Learned estimates of DFT results for materials that may not exist:

| Formula | Symmetry | Case | Method | Remark | Result |
|---|---|---|---|---|---|
| ZnAu2F8 | P2_1/c | Pd-on-Zn substitution | ML-DD-RSH-CAM | further charges may be stable | (0/−1) charge transition level above the VBM 6.00 eV |
| Ba3SiGe2B2S12 | P-3 | - | ML-r²SCAN+rVV10 and HSE06 | - | static dielectric constant 10.1 |
| LiBiUS4 | P-1 | - | ML-r²SCAN+rVV10 | without LO-TO splitting | maximum zone-center phonon frequency (no LO-TO splitting) 352 cm-1 |
| FeCu3B2As(121) surface | I2_12_12_1 | - | ML-r2SCAN | - | work function φ 4.86 eV |